Approximate values from a learned model for materials that may not exist

C5H5O4Cl [P-1] by ML-r²SCAN+rVV10 -> shear modulus 7.6 GPa